Estimates from a network trained on simulations for real and hypothetical materials (not simulated directly)

According to ML-r²SCAN, the (100) surface of Hf2GaZn (Amm2) has a surface energy γ of 1.86 J/m².
According to ML-r²SCAN, Ca₄ReN₅ (I4) has an electron band mass of 2.28 mₑ.
According to ML-r²SCAN, a HfSn gate electrode on amorphous ZrO₂ (remark: a learned potential made the glass) has a rigid work of separation of 2.08 J/m².
According to ML-r²SCAN, AgBiBr₄ (I4₁/amd) has a predicted VBM–CBM gap of 2.45 eV.
According to ML-RPBE, the (110) surface plane of V₄Zn (I4/m) has an OH adsorption energy (RPBE) of -1.63 eV.
At the ML-HSE06 level, BaCu2As2 (P21/m) shows a predicted VBM–CBM gap of 0.00 eV.
At the ML-r2SCAN+rVV10 with HSE06 band edges level, the W_Sb defect in K₃Sb (Fm-3m) (remark: further charges may be stable) shows a (1+/0) defect level above the top of the valence band of 0.83 eV.
According to ML-HSE06, the Hᵢ defect in β-LaS₂ (remark: further charges may be stable) has a (1+/0) defect level above the top of the valence band of 1.34 eV.
At the ML-r2SCAN+rVV10 level, amorphous Si44C33H23 at 2.218 g/cm³ (remark: a learned potential made the glass) shows a formation energy per atom (E_form) of 0.14 eV atom⁻¹.
At the ML-HSE06 level, Rb₂BrClO₆ (R3m) shows a predicted VBM–CBM gap of 5.89 eV.
At the ML-r²SCAN level, amorphous Co₄₇Fe₁₉Ge₁₆B₁₈ (at.%) (remark: a learned potential made the glass) shows a formation energy per atom (E_form) of 0.01 eV atom⁻¹.
At the ML-r²SCAN level, Sr2Hf3O8 (R32) shows a r2SCAN-calculated ε_inf of 3.61.
At the ML-r²SCAN level, Sc₄CS₃ (I4/mmm) shows an intraband plasma frequency of 4.34 eV.
According to ML-r2SCAN+rVV10, amorphous Hf₁₂Se₈₈ (at.%) (remark: a learned potential made the glass) has a gravimetric density of 4.90 g cm⁻³.
According to ML-r²SCAN, ruthenium dissolved at low concentration in Mn (I-43m) has a solution enthalpy referenced to the pure solute element of -0.70 eV.
At the ML-r2SCAN+rVV10 level, a Cu₃Au (100)/SiO₂ (110) (I-42d) junction (remark: this method failed a lab check) shows an ideal work of separation of 1.72 J/m².